Estimates for ideal, clean interfaces

* Tb2O2Te(103) [I4/mmm]/AlInP2(100) [P-4m2] [zincblende (110)]: ML-predicted r2SCAN+rVV10 separation work 1.01 J m-2
* YF3(010) (β-YF3 type) covered by Ag(111): ML-predicted r2SCAN+rVV10 (remark: this method failed a lab check: a work of adhesion's change between two substrates) ideal work of separation (W_sep) 0.39 J m-2
* MgGeN2(100) [Pna2_1]/HgCdO2(11-1) [C2/m]: ML-predicted r2SCAN+rVV10 separation work 1.46 J m-2
* WSi2(001) [I4/mmm]/Ti4O5(001) [I4/m]: ML-predicted r2SCAN+rVV10 separation work 2.41 J m-2
* LaSn3(100) [Pm-3m]/Mo3Ge(100) [Pm-3n]: ML-predicted r2SCAN+rVV10 separation work 3.54 J m-2
* LaOS(111) [Cmce]/PbClF(001) [P4/nmm]: ML-predicted r2SCAN+rVV10 separation work 0.42 J m-2
* HfW2(110) [Fd-3m]/YIr2(110) [Fd-3m]: ML-predicted r2SCAN+rVV10 separation work 6.26 J m-2
* F-43m BN(111)B on R-3m B6P(01-12): ML-predicted r2SCAN+rVV10 separation work 2.43 J m-2
* ZrTe2(0001) [P-3m1]/LaZn5(11-21) [P6/mmm]: ML-predicted r2SCAN+rVV10 separation work 0.95 J m-2
* Mo2B(211) [I4/mcm]/Ru(10-10) [P6_3/mmc]: ML-predicted r2SCAN+rVV10 separation work 5.72 J m-2
* Fm-3m Pt(111) on Fd-3m MgCu2(110): ML-predicted r2SCAN+rVV10 separation work 3.88 J m-2
* Pt3Si(11-1) [C2/m]/MoO2(101) [P4_2/mnm]: ML-predicted r2SCAN+rVV10 separation work 2.68 J m-2
* ZrSi2(010) [Cmcm]/ZnGa2Se4(100) [I-4]: ML-predicted r2SCAN+rVV10 (remark: this method failed a lab check: work of separation) separation work 1.36 J m-2
* Fm-3m CoSi2(110) on Pbca HfO2(010): ML-predicted r2SCAN+rVV10 (remark: this method failed a lab check: work of separation) separation work 1.83 J m-2
* MoN(10-11) [P6_3mc]/TiAlN2(001) [P4/mmm] [rock salt (100)]: ML-predicted r2SCAN+rVV10 separation work 3.05 J m-2
* LaMg(100) [Pm-3m]/Co(0001) [P6_3/mmc]: ML-predicted r2SCAN+rVV10 separation work 3.1 J m-2
* KYS2(0001) [R-3m]/CuInSe2(101) [I-42d]: ML-predicted r2SCAN+rVV10 separation work 0.28 J m-2
* Re(0001) [P6_3/mmc]/TaSi2(0001) [P6_422]: ML-predicted r2SCAN+rVV10 separation work 5.68 J m-2
* InGaAs2(100) [P-4m2] [zincblende (110)]/ZnCl2(010) [Pna2_1]: ML-predicted r2SCAN+rVV10 separation work 0.63 J m-2
* Ta3N5(001) [Cmcm]/LiNbO2(0001) [P6_3/mmc]: ML-predicted r2SCAN+rVV10 separation work 1.9 J m-2
* CaTiO3(001) (orthorhombic perovskite type) covered by Sn(100): ML-predicted r2SCAN+rVV10 (remark: this method failed a lab check: a work of adhesion's change between two substrates) ideal work of separation (W_sep) 0.55 J m-2
* Mo5Ge3(100) [I4/mcm]/FeAl6(111) [Cmcm]: ML-predicted r2SCAN+rVV10 separation work 2.45 J m-2
* LaCd(100) [Pm-3m]/CdF2(110) [Fm-3m]: ML-predicted r2SCAN+rVV10 (remark: this method failed a lab check: work of separation) separation work 2.93 J m-2
* NiSb(0001) [P6_3/mmc]/Mo(110) [Im-3m]: ML-predicted r2SCAN+rVV10 separation work 4.11 J m-2